- GdMoO₄Br (P1̄): ML-r2SCAN direction-averaged coefficient of linear thermal expansion (CLTE) at 300 K 11.2 10⁻⁶/K
- CaSe (Fm-3m): ML-r2SCAN, quasi-harmonic to first order αV/3 at 300 K (r2SCAN) 13.5 10⁻⁶/K
- BeGa₂SiN₄ (P3m1): ML-r2SCAN direction-averaged coefficient of linear thermal expansion (CLTE) at 300 K 4.0 10⁻⁶/K
- MgZr4N5 (I4/m): ML-r2SCAN, quasi-harmonic to first order αV/3 at 300 K (r2SCAN) 7.1 10⁻⁶/K
- AlOF (Pnma): ML-r2SCAN direction-averaged coefficient of linear thermal expansion (CLTE) at 300 K 9.6 10⁻⁶/K
- HgScHf2N2 (P63/mmc): ML-r2SCAN, quasi-harmonic to first order αV/3 at 300 K (r2SCAN) 7.9 10⁻⁶/K
- YRh₅Sb₂ (Immm): ML-r2SCAN, quasi-harmonic to first order αV/3 at 300 K (r2SCAN) 9.8 10⁻⁶/K
- Ga₃Ni₂ (I4/mmm): ML-r2SCAN, quasi-harmonic to first order αV/3 at 300 K (r2SCAN) 16.3 10⁻⁶/K
- LaCo12B6 (R-3m): ML-r2SCAN direction-averaged coefficient of linear thermal expansion (CLTE) at 300 K 9.1 10⁻⁶/K
- B₄P (Cm): ML-r2SCAN direction-averaged coefficient of linear thermal expansion (CLTE) at 300 K 2.7 10⁻⁶/K
- Y2Be7Cd7Se17 (Pmn21): ML-r2SCAN, quasi-harmonic to first order αV/3 at 300 K (r2SCAN) 6.9 10⁻⁶/K
- Sr₃V₂O₈ (R3̄m): ML-r2SCAN+rVV10, quasi-harmonic to first order αV/3 at 300 K (r2SCAN) 14.2 10⁻⁶/K
- Sr₃Lu₈Zn₃Se₉O₉ (P312): ML-r2SCAN direction-averaged coefficient of linear thermal expansion (CLTE) at 300 K 9.3 10⁻⁶/K
- Mg4As2O9 (P-3c1): ML-r2SCAN, quasi-harmonic to first order αV/3 at 300 K (r2SCAN) 8.4 10⁻⁶/K
- Ba₃Y₂Cu₂PdO₁₀ (C2/m): ML-r2SCAN direction-averaged coefficient of linear thermal expansion (CLTE) at 300 K 10.9 10⁻⁶/K
- NdScAl₂O₆ (Pmn2₁): ML-r2SCAN, quasi-harmonic to first order αV/3 at 300 K (r2SCAN) 7.2 10⁻⁶/K
- PdCuC (P1): ML-r2SCAN, quasi-harmonic to first order αV/3 at 300 K (r2SCAN) 10.0 10⁻⁶/K
- FeRh2C3 (C2/m): ML-r2SCAN, quasi-harmonic to first order αV/3 at 300 K (r2SCAN) 7.4 10⁻⁶/K
- YCu₉Ge₆O₂₁ (P1̄): ML-r2SCAN direction-averaged coefficient of linear thermal expansion (CLTE) at 300 K 7.7 10⁻⁶/K
- MgSn(SO4)2 (C2/m): ML-r2SCAN direction-averaged coefficient of linear thermal expansion (CLTE) at 300 K 16.5 10⁻⁶/K
- KLiU₂S₅ (Fdd2): ML-r2SCAN, quasi-harmonic to first order αV/3 at 300 K (r2SCAN) 16.6 10⁻⁶/K
- Ni3AlB (I41/amd): ML-r2SCAN, quasi-harmonic to first order αV/3 at 300 K (r2SCAN) 10.7 10⁻⁶/K
- LaGaSe3 (Pnma): ML-r2SCAN, quasi-harmonic to first order αV/3 at 300 K (r2SCAN) 13.2 10⁻⁶/K
- Be₇Cd₇C₄N₄ (Fd3̄m): ML-r2SCAN direction-averaged coefficient of linear thermal expansion (CLTE) at 300 K 11.4 10⁻⁶/K